Within ML-PBEsol, Y5Zr10Ag2Sb4Pt3 (Pmm2) is found to have a bulk modulus of 107 GPa. Within ML-r2SCAN, Ni and Sn on each other's sites in NiSn4 (P4/mmm) (charge: 0) is found to have a formation energy of a close antisite pair of 1.98 eV. As solute in Ta at 650 K was studied in ML-r2SCAN, where its Gibbs energy of GB segregation equals -1.44 eV. Within ML-r2SCAN+rVV10, the Cs16CaMg2Sn2Sb10 (10-10) surface (P-3m1) is found to have a surface energy of 0.29 J/m2. Within ML-HSE06, the AgCrNpS4 (112) surface (Imma) (from the bulk band edges) is found to have an E_vac − E_VBM of 6.05 eV. The (100) surface of SrLa2C6 (P21) was studied in ML-r2SCAN, where its E_vac − E_VBM equals 3.01 eV. iridium(111) deposited on tugarinovite-structured molybdenum dioxide (100) was studied in ML-r2SCAN+rVV10 (remark: this method failed a lab check), where its reversible work per unit area to separate the interface into two free surfaces equals 1.89 J/m2. Within ML-r2SCAN, from the Fermi surface, V5B4 (Immm) is found to have a mean plasma energy ħω_p of 4.00 eV.